{"compound": "trigonal Y2Pd4P3", "space_group": "P-3m1, trigonal", "system": "(0001) surface plane", "method": "ML-DFT-r2SCAN", "surface energy σ [J/m2]": 1.03}
{"compound": "orthorhombic FrF3", "space_group": "P2_12_12_1, orthorhombic", "system": "(001) surface plane", "method": "ML-DFT-r2SCAN", "surface energy σ [J/m2]": 0.13}